Estimated by a model fitted to DFT

ML-estimated HSE06 hybrid DFT gives the Na-Ti pair (Na$_{\mathrm{C}}$–Ti$_{\mathrm{C}}$) in 3C-SiC in #216 a binding energy (p-type limit, E$_{F}$ = E$_{v}$, positive means attraction) of -0.04 eV.
estimated HSE06 hybrid DFT predicts that the Si-Te pair (Si$_{\mathrm{Hf}}$–Te$_{\mathrm{O}}$) in HfZrO$_{4}$ in #7 (compositionally ordered alloy) (remark: shallow levels aren't counted) has an ε(8+/6+) − E$_{v}$ of 0.51 eV.
ML-estimated HSE06 hybrid DFT predicts that the Se-Li pair (Se$_{\mathrm{O}}$–Li$_{\mathrm{i}}$) in alpha-quartz SiO$_{2}$ has a binding energy (Se$_{\mathrm{O}}^{0}$ + Li$_{\mathrm{i}}^{-}$ -> (Se$_{\mathrm{O}}$-Li$_{\mathrm{i}}$)$^{-}$, positive means attraction) of 1.12 eV.
estimated r2SCAN meta-GGA predicts that Te diffusing interstitially in Al$_{2}$O$_{3}$ in #12 (θ-phase, charge state +2) has a migration barrier of 0.81 eV.
surrogate HSE06 hybrid DFT gives the C-Na pair (C$_{\mathrm{O}}$–Na$_{\mathrm{i}}$) in monoclinic Ga$_{2}$O$_{3}$ a binding energy (neutral pair from neutral constituents, positive means attraction) of 0.74 eV.
estimated HSE06 hybrid DFT predicts that C on N's site next to W on Ga's site in wurtzite GaN in P63mc has a binding energy (neutral pair from neutral constituents, positive means attraction) of 3.16 eV.
surrogate HSE06 hybrid DFT gives the Se-Ti pair (Se$_{\mathrm{O}}$–Ti$_{\mathrm{Hf}}$) in baddeleyite-type HfO$_{2}$ a binding energy (Se$_{\mathrm{O}}^{2+}$ + Ti$_{\mathrm{Hf}}^{0}$ -> (Se$_{\mathrm{O}}$-Ti$_{\mathrm{Hf}}$)$^{2+}$, positive means attraction) of 0.84 eV.
ML-estimated HSE06 hybrid DFT predicts that the Li-Zr pair (Li$_{\mathrm{i}}$–Zr$_{\mathrm{i}}$) in monoclinic ZrO$_{2}$ in #14 has a binding energy (Fermi level at the host's own trapped hole's level, positive means attraction) of -0.36 eV.
ML-HSE06 hybrid DFT gives the B-Na pair (B$_{\mathrm{Al}}$–Na$_{\mathrm{i}}$) in wurtzite AlN in #186 a binding energy (neutral pair from neutral constituents, positive means attraction) of 0.65 eV.